Estimated by a model fitted to DFT

Q: What does ML-predicted DFT-HSE06 give for Y incorporated on the Zr sublattice complexed with P incorporated on the Zr sublattice in HfZrO4 (No. 7) (atomically ordered alloy)?
A: The binding energy (positive if they attract) (P_Zr(-1) + Y_Zr(-1) → P_Zr–Y_Zr(-2)) is 0.06 eV.

Task: estimate the surrogate DFT-HSE06 result for Na incorporated on the Zr sublattice complexed with Mn incorporated on the Zr sublattice in monoclinic ZrO2 (No. 14).
Answer: binding energy (positive if they attract) (Mn_Zr(+1) + Na_Zr(-1) → Mn_Zr–Na_Zr(0)) 0.79 eV

Q: What does estimated DFT-HSE06 give for the Co interstitial complexed with Zr incorporated on the Zn sublattice in ZnTe (No. 216)?
A: The binding energy (positive if they attract) (Fermi level at the valence band's top) is -0.58 eV.

Task: estimate the ML-predicted DFT-HSE06 result for Sb on B's site next to interstitial Co in h-BN (P63/mmc).
Answer: binding energy (positive if they attract) (Sb_B(0) + Co_i(+1) → Sb_B–Co_i(+1)) 0.94 eV

Task: estimate the estimated DFT-HSE06 result for the Li interstitial complexed with a N vacancy defect in β-Si3N4.
Answer: binding energy (positive if they attract) (Fermi level at mid-gap) 1.92 eV

Q: What does ML-predicted DFT-HSE06 give for the K interstitial complexed with the K interstitial in quartz (SiO2) (No. 154)?
A: The binding energy (positive if they attract) (Fermi level at mid-gap) is -0.95 eV.

Task: estimate the ML-DFT-HSE06 result for the vanadium interstitial complexed with P incorporated on the Hf sublattice in m-HfO2.
Answer: binding energy (positive if they attract) (P_Hf(+1) + vanadium_i(0) → P_Hf–vanadium_i(+1)) 1.58 eV

Q: What does ML-predicted DFT-HSE06 give for the Fe interstitial complexed with Nb incorporated on the Cu sublattice in cuprite Cu2O?
A: The binding energy (positive if they attract) (between neutral defects) is 0.36 eV.

Task: estimate the estimated DFT-HSE06 result for the Ni interstitial complexed with Mn incorporated on the Ga sublattice in β-Ga2O3.
Answer: binding energy (positive if they attract) (between neutral defects) 1.44 eV

Task: estimate the ML-DFT-HSE06 result for Sb incorporated on the Ga sublattice complexed with C incorporated on the Ga sublattice in zinc blende GaAs.
Answer: binding energy (positive if they attract) (between neutral defects) 0.99 eV

Task: estimate the ML-predicted DFT-HSE06 result for Te incorporated on the O sublattice complexed with P incorporated on the Ge sublattice in quartz-type GeO2.
Answer: binding energy (positive if they attract) (P_Ge(+1) + Te_O(+3) → P_Ge–Te_O(+4)) -1.14 eV

Task: estimate the surrogate DFT-HSE06 result for vanadium incorporated on the C sublattice complexed with Ge incorporated on the Si sublattice in 4H-SiC (No. 186).
Answer: binding energy (positive if they attract) (Ge_Si(0) + vanadium_C(+2) → Ge_Si–vanadium_C(+2)) 0.21 eV

Q: What does ML-predicted DFT-HSE06 give for the Be interstitial complexed with a substitutional Sb dopant in Ge-I?
A: The binding energy (positive if they attract) (Sb_Ge(+1) + Be_i(0) → Sb_Ge–Be_i(+1)) is 0.35 eV.

Q: What does ML-estimated DFT-HSE06 give for a Ga vacancy defect complexed with F incorporated on the As sublattice in CuAu-type InGaAs2 (atomically ordered alloy)?
A: The binding energy (positive if they attract) (F_As(+2) + v_Ga(-2) → F_As–v_Ga(0)) is 2.36 eV.

Task: estimate the ML-predicted DFT-HSE06 result for Ba on Si's site next to interstitial Mn in diamond cubic Si (Fd-3m).
Answer: binding energy (positive if they attract) (between neutral defects) 1.85 eV

Task: estimate the ML-predicted DFT-HSE06 result for C on O's site next to Sr on In's site in bixbyite In2O3 (Ia-3).
Answer: binding energy (positive if they attract) (C_O(+6) + Sr_In(-1) → C_O–Sr_In(+5)) 2.97 eV

Task: estimate the ML-predicted DFT-HSE06 result for Zn on Al's site next to interstitial N in α-Al2O3 (R-3c).
Answer: binding energy (positive if they attract) (Zn_Al(-1) + N_i(-1) → Zn_Al–N_i(-2)) -0.37 eV

Q: What does ML-predicted DFT-HSE06 give for Zr incorporated on the Mg sublattice complexed with K incorporated on the Mg sublattice in B1 MgO?
A: The binding energy (positive if they attract) (K_Mg(0) + Zr_Mg(+2) → K_Mg–Zr_Mg(+2)) is 0.28 eV.

Task: estimate the ML-estimated DFT-HSE06 result for O incorporated on the Se sublattice complexed with Fe incorporated on the Zn sublattice in zinc blende ZnSe (No. 216).
Answer: binding energy (positive if they attract) (Fe_Zn(+1) + O_Se(0) → Fe_Zn–O_Se(+1)) 0.17 eV

Task: estimate the ML-DFT-HSE06 result for Be incorporated on the Al sublattice complexed with As incorporated on the N sublattice in wurtzite AlN (No. 186).
Answer: binding energy (positive if they attract) (As_N(0) + Be_Al(-1) → As_N–Be_Al(-1)) 0.61 eV

Q: What does ML-DFT-HSE06 give for the Mn interstitial complexed with S incorporated on the P sublattice in zinc blende InP?
A: The binding energy (positive if they attract) (between neutral defects) is 0.07 eV.

Task: estimate the ML-predicted DFT-HSE06 result for S incorporated on the Si sublattice complexed with Ag incorporated on the Ge sublattice in zinc blende SiGe (atomically ordered alloy).
Answer: binding energy (positive if they attract) (Ag_Ge(-1) + S_Si(+2) → Ag_Ge–S_Si(+1)) 1.69 eV

Q: What does ML-predicted DFT-HSE06 give for Al on Ga's site next to P on Ga's site in wurtzite GaN (P63mc)?
A: The binding energy (positive if they attract) (between neutral defects) is 0.1 eV.

Task: estimate the ML-estimated DFT-HSE06 result for Fe on Sr's site next to W on Sr's site in tetragonal SrTiO3 (I4/mcm).
Answer: binding energy (positive if they attract) (Fe_Sr(0) + W_Sr(+2) → Fe_Sr–W_Sr(+2)) 0.3 eV

Task: estimate the ML-DFT-HSE06 result for I on S's site next to Na on Zn's site in zinc-blende ZnS (F-43m).
Answer: binding energy (positive if they attract) (Fermi level at the conduction band's bottom) 0.4 eV

Q: What does surrogate DFT-HSE06 give for interstitial Cu next to interstitial N in 2H-WS2 (P63/mmc)?
A: The binding energy (positive if they attract) (Cu_i(+1) + N_i(0) → Cu_i–N_i(+1)) is 0.54 eV.

Task: estimate the surrogate DFT-HSE06 result for Y incorporated on the Ti sublattice complexed with Sn incorporated on the Ti sublattice in anatase TiO2.
Answer: binding energy (positive if they attract) (Sn_Ti(0) + Y_Ti(-1) → Sn_Ti–Y_Ti(-1)) -0.06 eV

Task: estimate the ML-DFT-HSE06 result for an O vacancy defect complexed with Te incorporated on the O sublattice in InGaZnO4 (No. 10) (atomically ordered alloy).
Answer: binding energy (positive if they attract) (Fermi level at the conduction band's bottom) 0.79 eV

Q: What does ML-estimated DFT-HSE06 give for Li incorporated on the Y sublattice complexed with Ge incorporated on the Y sublattice in C-type Y2O3?
A: The binding energy (positive if they attract) (between neutral defects) is 3.99 eV.

Task: estimate the estimated DFT-HSE06 result for S on C's site next to Zn on C's site in C (Fd-3m).
Answer: binding energy (positive if they attract) (S_C(+1) + Zn_C(-1) → S_C–Zn_C(0)) 5.3 eV

Task: estimate the surrogate DFT-HSE06 result for the H interstitial complexed with Sn incorporated on the Ga sublattice in zinc blende GaSb.
Answer: binding energy (positive if they attract) (Sn_Ga(+1) + H_i(-1) → Sn_Ga–H_i(0)) 0.51 eV

Q: What does ML-predicted DFT-HSE06 give for Te incorporated on the O sublattice complexed with Mn incorporated on the Sn sublattice in alpha-SnO?
A: The binding energy (positive if they attract) (Mn_Sn(+1) + Te_O(0) → Mn_Sn–Te_O(+1)) is 0.45 eV.